Machine-learning estimates, not calculations

I4/mcm Hf2Si(101) on P4/mmm CoPt(001) | ML-r²SCAN+rVV10 | work of separation 4.6 J/m²
Pnnm Zr2Se(100) on Pnma CuSbS2(001) | ML-r²SCAN+rVV10 (remark: this method failed a lab check: work of separation) | work of separation 1.8 J/m²
I4/mmm In(001) on P63/mmc YCuO2(10-10) | ML-r²SCAN+rVV10 (remark: this method failed a lab check: work of separation) | work of separation 0.7 J/m²
Zn(0001)/W$_{2}$C(111) (ζ-Fe2N structure) | ML-r²SCAN+rVV10 (remark: this method has passed no lab check, and failed one on pairs that react) | work of separation 2.6 J/m²